# Output of a DFT surrogate for possibly hypothetical materials (not simulated directly)

ML-r2SCAN run on TcTiLiBa3O9 (R-3c) finished: effective hole mass for density of states calculations = 7 m0
ML-r²SCAN+rVV10 run on C21H15NO2 (P-1) finished: effective hole mass for density of states calculations = 8 m0
ML-r²SCAN+U run on MoSn2Rb2K5F18 (Pccm) finished: effective hole mass for density of states calculations = 15 m0
ML-r2SCAN run on CuBiSr2O6 (C2/m) finished: effective hole mass for density of states calculations = 5 m0
ML-r2SCAN run on Ca2B5O9(OH) (P21/c) finished: effective hole mass for density of states calculations = 12 m0
ML-r²SCAN+rVV10 run on C2H7GdO8S (P-1) finished: effective hole mass for density of states calculations = 9 m0
ML-r²SCAN+rVV10 run on SnKRbSe3 (P-1) finished: effective hole mass for density of states calculations = 4 m0
ML-r²SCAN+U run on MgSn(PO4)2 (P63) finished: effective hole mass for density of states calculations = 8 m0